# Properties predicted by machine learning for materials that may not exist

amorphous tin gallium tungsten magnesium oxide (Sn0.7Ga0.18W0.07Mg0.05O1.93)
functional: ML-r²SCAN with HSE06's shift
remark: a learned potential made the glass; this method failed a lab check
predicted Tauc gap: 2.8 eV

tetragonal Ir3Sn9HfY12 (P4/mmm)
functional: ML-DFT (r2SCAN)
predicted band gap: 0.0 eV

OsSbI (P63mc)
functional: ML-r²SCAN+rVV10
shear modulus G: 42 GPa

amorphous Al74Si19Ti7 oxide
functional: ML-r²SCAN+rVV10
remark: a learned potential made the glass
formation energy relative to the pure elements: -3.2 eV/atom

P-3m1 TiSe2 (0001)/P41212 TeO2 (101)
functional: ML-r²SCAN+rVV10 with HSE06 band edges
remark: this method failed a lab check
Schottky barrier to the conduction band: 2.6 eV

a-Se-Ga-As-Ti (13 at.% Ga, 7 at.% As and 4 at.% Ti, balance Se)
functional: ML-r²SCAN+rVV10
remark: a learned potential made the glass
Young's modulus E: 18 GPa

RbZnO2Cl (Pmmn)
functional: ML-hybrid DFT (HSE06)
predicted band gap: 4.3 eV

ZrGe3 (Cmcm)
functional: ML-DFT (PBEsol)
predicted band gap: 0.0 eV